1. ZnAl2S4 (zinc aluminum sulfide) (P21, No. 4), (001) surface plane, from the bulk band edges: ML-hybrid DFT (HSE06) ionization energy 7.69 eV
2. CuMnHfSe4 (copper manganese hafnium selenide) (P4mm, No. 99): ML-DFT (r2SCAN) formation energy -0.92 eV/atom
3. Y2GeMoO8 (I-4): ML-hybrid DFT (HSE06) estimated band gap 3.80 eV
4. Sr2LaTaO6 (strontium lanthanum tantalum oxide) (P21/c, No. 14), (010) surface plane: ML-DFT (r2SCAN) surface energy 1.01 J/m2
5. Sc-V-Ga compound ScV6Ga6 (Immm, No. 71): ML-DFT (r2SCAN) bulk modulus 125 GPa
6. Cs7O2I2Cl (P-1): ML-r2SCAN+rVV10 mean electron effective mass 0.41 m_e
7. GaAl3N4 (gallium aluminum nitride) (Pmn21, No. 31), O on the N site: ML-hybrid DFT (HSE06) (remark: further charges may be stable) transition level above valence band (+1/0) 4.69 eV
8. Ho2Te4O11 (P-1, No. 2): ML-DFT (r2SCAN) hole mass 3.13 m_e
9. Lu0.7Nb0.3O1.8 on top of GaN: ML-r2SCAN with hybrid band edges (remark: a learned potential made the glass; this method failed a lab check) electron barrier 1.20 eV
10. CuAl2O10Se3 (001) (Pmna, No. 53), from the bulk band edges: ML-DFT (r2SCAN) ionization energy 5.89 eV
11. Ca2SiS4 (I422, No. 97): ML-HSEsol (remark: without LO-TO splitting) highest zone-center phonon frequency 554 cm-1
12. Sr0.5Pb0.5Zr0.25Ti0.75O3/SrZr0.25Ti0.75O3 on Ba0.5Pb0.5Sn0.5Ti0.5O3(001): an ML model of a dielectric-dependent hybrid+SOC (remark: this method failed a lab check) electron barrier from the first layer into the second 0.12 eV
13. GeB2S4O16 (P-1, No. 2): ML-r2SCAN+rVV10 hole mass 8.9 m_e
14. Ba4LaMn3O12 (barium lanthanum manganese oxide) (R-3m, No. 166): ML-r2SCAN+U plasma frequency 0.70 eV
15. PbZr0.75Ti0.25O3/AgNb0.25Sb0.75O3 on LaSc0.75In0.25O3(001): an ML model of a dielectric-dependent hybrid+SOC (remark: this method failed a lab check) electron barrier from the first layer into the second -1.63 eV
16. Zr-Be-Ru compound Zr5Be3Ru2 (R-3m, No. 166): ML-DFT (r2SCAN) phonon-limited resistivity at 300 K 57 μΩ cm